{"formula": "Pd₅AgSi", "sg": "P4/mmm, tetragonal", "xc": "ML-r2SCAN", "incompressibility K [GPa]": 162}
{"formula": "Mg₁₈In₄GaRh", "sg": "P6₃/mmc, hexagonal", "xc": "ML-r2SCAN", "incompressibility K [GPa]": 47}
{"formula": "YPdCuAl₂", "sg": "I4mm, tetragonal", "xc": "ML-r2SCAN", "incompressibility K [GPa]": 108}
{"formula": "ZrIrSn2", "sg": "Cmcm", "xc": "ML-r2SCAN", "incompressibility K [GPa]": 127}
{"formula": "Na₆MgO₈", "sg": "P1, triclinic", "xc": "ML-r2SCAN", "incompressibility K [GPa]": 51}
{"formula": "tantalum trioxide", "sg": "P2₁/m, monoclinic", "xc": "ML-r²SCAN+rVV10", "incompressibility K [GPa]": 86}
{"formula": "YGe7IrPt2O22", "sg": "R3m", "xc": "ML-r2SCAN", "incompressibility K [GPa]": 180}
{"formula": "Na₂LiCaCuMo₃O₁₂", "sg": "Ibca, orthorhombic", "xc": "ML-r2SCAN", "incompressibility K [GPa]": 58}
{"formula": "ScNbO4", "sg": "Pmn21", "xc": "ML-r2SCAN", "incompressibility K [GPa]": 168}
{"formula": "Mg2Ni3InAl2", "sg": "P3m1", "xc": "ML-r2SCAN", "incompressibility K [GPa]": 96}
{"formula": "Ti₆MnBi₂", "sg": "P6̄2m, hexagonal", "xc": "ML-r2SCAN", "incompressibility K [GPa]": 95}
{"formula": "ScMn₂Ru₃", "sg": "P4/mmm, tetragonal", "xc": "ML-r2SCAN", "incompressibility K [GPa]": 179}
{"formula": "Zr₄W₅Mo₃", "sg": "R3̄m, rhombohedral", "xc": "ML-r2SCAN", "incompressibility K [GPa]": 219}
{"formula": "Zr6Cu2C", "sg": "Fm-3m", "xc": "ML-r2SCAN", "incompressibility K [GPa]": 121}
{"formula": "AcMn7Cu3As10", "sg": "P3", "xc": "ML-r2SCAN", "incompressibility K [GPa]": 67}
{"formula": "Ir₄HfCo₅", "sg": "P4/mmm, tetragonal", "xc": "ML-r2SCAN", "incompressibility K [GPa]": 236}
{"formula": "BaNiB₂O₅", "sg": "P1, triclinic", "xc": "ML-r²SCAN+U", "incompressibility K [GPa]": 56}
{"formula": "sodium trithiophosphate", "sg": "Cmc2₁, orthorhombic", "xc": "ML-r2SCAN", "incompressibility K [GPa]": 28}
{"formula": "CeSb₃O₆", "sg": "Cm, monoclinic", "xc": "ML-r²SCAN+rVV10", "incompressibility K [GPa]": 35}
{"formula": "Ca₄In₃Ga", "sg": "Pmm2, orthorhombic", "xc": "ML-r2SCAN", "incompressibility K [GPa]": 36}
{"formula": "NiGeIr₅Pt₄Rh₄", "sg": "P3̄m1, trigonal", "xc": "ML-r2SCAN", "incompressibility K [GPa]": 290}
{"formula": "Sc₅SiO₄", "sg": "I4/m, tetragonal", "xc": "ML-r2SCAN", "incompressibility K [GPa]": 150}
{"formula": "YNiN₂", "sg": "Amm2, orthorhombic", "xc": "ML-r2SCAN", "incompressibility K [GPa]": 151}
{"formula": "Y₂Ni₃IrGa₄", "sg": "P4̄m2, tetragonal", "xc": "ML-r2SCAN", "incompressibility K [GPa]": 130}
{"formula": "Tb2Lu2H11", "sg": "C2/c", "xc": "ML-r2SCAN", "incompressibility K [GPa]": 85}
{"formula": "Mg₃AlAg₂In₃", "sg": "P6̄2m, hexagonal", "xc": "ML-r2SCAN", "incompressibility K [GPa]": 57}
{"formula": "Zr₁₆NiSe₁₃", "sg": "P6₃/mmc, hexagonal", "xc": "ML-r²SCAN+rVV10", "incompressibility K [GPa]": 117}
{"formula": "Y₁₀In₃Te₃", "sg": "P6̄2m, hexagonal", "xc": "ML-r2SCAN", "incompressibility K [GPa]": 61}
{"formula": "Ca₂Pt₂Mn", "sg": "Immm, orthorhombic", "xc": "ML-r2SCAN", "incompressibility K [GPa]": 81}
{"formula": "La₅Zn₃", "sg": "P6₃/mcm, hexagonal", "xc": "ML-r2SCAN", "incompressibility K [GPa]": 36}
{"formula": "Zn₂CrF₆", "sg": "Pnnm, orthorhombic", "xc": "ML-r²SCAN+U", "incompressibility K [GPa]": 62}
{"formula": "Mg3Ti2O7", "sg": "I4/mmm", "xc": "ML-r2SCAN", "incompressibility K [GPa]": 186}